To the reader: each result here is what a machine-learned model estimates the named functional would give, not a calculation or measurement. Some random noise has been added.

With exchange and correlation described by ML-predicted DFT-r2SCAN, the minimum segregation energy (interface minus semiconductor interior, at the most favourable site) for one W atom in an interstitial position at the buried interface of ZrVSi-covered Si(100) (remark: an idealized interface) is about -2.4 eV.
Entry for Sb at a site normally held by Si where PdSn4 meets Si(110) (remark: an idealized interface): ML-predicted DFT-r2SCAN segregation energy = -1.2 eV.
Q: What is the ML-predicted DFT-r2SCAN segregation energy (final minus initial energy as the dopant leaves the semiconductor interior for the best interface site) for P on the Si sublattice at the junction of BaGe and Si(111) (remark: an idealized interface)? A: about -1.3 eV.
The table lists the ML-predicted DFT-r2SCAN segregation energy (dopant energy at the best interface site minus that inside the semiconductor) for the Ga/Si(100) heterointerface hosting an extra Zr atom between lattice sites (remark: an idealized interface) as -2.5 eV.
Here the interface segregation energy (referenced to the dopant inside the semiconductor, negative if the best interface site attracts it) for an interstitial Sc atom at the interface between a-Ti0.8Si0.2O2 and SiGe(100) (remark: an idealized interface; a learned potential made the glass) is given by ML-predicted DFT-r2SCAN as about -4.9 eV.
Within ML-predicted DFT-r2SCAN, the interface segregation energy (lowest-energy interface site minus semiconductor bulk site) for one Cu atom in an interstitial position where RhSi (FeSi type) meets Si(100) (remark: an idealized interface) comes to about -2.0 eV.
